# ML estimates for materials that may not exist

ML-r2SCAN with HSE06's shift run on amorphous Hf25.6Mg8.4La2.6O63.4 (remark: a learned potential made the glass; this method failed a lab check) finished: estimated Tauc gap = 5.59 eV